# Approximate values from a learned model

- crystalline Ti/amorphous ZrO2 gate stack, interfacial oxygen 2 nm⁻²: ML-r2SCAN (remark: a learned potential made the glass; this method failed a lab check) effective work function (EWF) 3.5 eV
- La5BS4 (space group I4/m): ML-r2SCAN bare plasma frequency ωpl 3.5 eV
- NaTl3GaP3TeS (space group C2): ML-r²SCAN+rVV10 average LTC at 300 K excluding isotope scattering, from r2SCAN Boltzmann transport calculations 0.9 W/mK
- CdScPS (space group P-1): ML-HSE06 ε∞ 8
- BeThO3 (space group I-42m), (001) surface: an ML model of the study of adsorption in HSE06 (starting from r²SCAN's structures) hybrid-DFT (HSE06) adsorption energy for *F 1.0 eV
- ordered Hg0.75Zn0.25S (space group I-42m), (101) surface, from the bulk band edges: ML-r²SCAN+rVV10 ionization potential (IP) 6.0 eV
- (Sc2O3)0.613(SrO)0.226(SiO2)0.161 glass: ML-r2SCAN (remark: a learned potential made the glass) ΔE_form -3.5 eV/atom
- Ca3CoScO6 (space group R-3c), at 300 K: ML-r²SCAN+U κ_lat without phonon-isotope scattering 8 W/mK
- MgIrTa2O8 (space group C2/c): ML-HSE06 (remark: without LO-TO splitting) highest-frequency Γ mode without LO–TO splitting 867 cm-1
- Ge (space group I41/amd), dilute solid solution of antimony: ML-r2SCAN solution enthalpy referenced to the pure solute element 0.6 eV
- BeZn2Se3 (space group Cc), (22-1) surface: an ML model of the study of adsorption in HSE06+D4 (starting from r²SCAN+rVV10's structures) adsorption energy ΔE_O calculated with HSE06+D4 1.4 eV
- WSe2(0001) (P63/mmc) on a Ca3Ti2S7(100) (Cmc21) substrate: ML-r²SCAN+rVV10 (remark: this method failed a lab check) W_sep 0.3 J m⁻²